Machine-learning estimates, not calculations

ML-estimated r2SCAN+rVV10 predicts that orthorhombic Co₂Si(001) grown on cubic Mo₃Ge(100) has a work of separation W_sep of 4.61 J m⁻².
ML-estimated r2SCAN+rVV10 gives Fm-3m Ir(100) on Pn-3m Cu2O(110) (remark: this method failed a lab check: work of separation) a work of separation W_sep of 2.8 J m⁻².
ML-estimated r2SCAN+rVV10 predicts that tetragonal Sn(110) grown on orthorhombic HfTe₅(010) has a work of separation W_sep of 0.36 J m⁻².
ML-estimated r2SCAN+rVV10 gives fcc Ag(111) grown on α-Ti₃SiC₂(0001) a work of separation W_sep of 3.32 J m⁻².